Machine-learning estimates, not calculations

Within estimated r²SCAN+rVV10, cubic MgCu2(110) deposited on SiO2(100) (P4_12_12) (remark: this method failed a lab check: work of separation) is found to have a W_sep of 2.82 J m⁻².
cubic FeRh(100) deposited on cubic InSb(100) was studied in estimated r²SCAN+rVV10 (remark: this method failed a lab check: work of separation), where its W_sep equals 2.64 J m⁻².
the Au(111)/rutile-structured GeO2(110) interface was studied in estimated r²SCAN+rVV10 (remark: this method failed a lab check: a work of adhesion's change between two substrates), where its W_sep equals 0.64 J m⁻².
Within estimated r²SCAN+rVV10, cubic YNiSb(110) deposited on cubic ThNiSn(110) is found to have a W_sep of 3.2 J m⁻².
Within estimated r²SCAN+rVV10, trigonal MgI2(0001) deposited on orthorhombic Cd2GeAs4(100) is found to have a W_sep of 0.2 J m⁻².
P63/mcm Ti5Si3(10-10) on R-3m RbTmO2(10-14) was studied in estimated r²SCAN+rVV10 (remark: this method failed a lab check: work of separation), where its W_sep equals 1.86 J m⁻².
Within estimated r²SCAN+rVV10, Fm-3m Rb2Te(111) on Fd-3m ZnFe2O4(111) is found to have a W_sep of 1.03 J m⁻².
hexagonal NiSb(0001) deposited on tetragonal RuO2(110) was studied in estimated r²SCAN+rVV10, where its W_sep equals 2.34 J m⁻².
Pm-3n Nb3Au(110) on F-43m ZnTe(110) was studied in estimated r²SCAN+rVV10 (remark: this method failed a lab check: work of separation), where its W_sep equals 2.2 J m⁻².
Within estimated r²SCAN+rVV10, hexagonal V2AlC(0001) deposited on cubic K(111) is found to have a W_sep of 1.18 J m⁻².
Within estimated r²SCAN+rVV10, monoclinic AlNbO4(001) deposited on tetragonal La2O2Te(101) is found to have a W_sep of 0.62 J m⁻².
Within estimated r²SCAN+rVV10, tetragonal Hf3Ge(100) deposited on hexagonal Os(10-10) is found to have a W_sep of 5.15 J m⁻².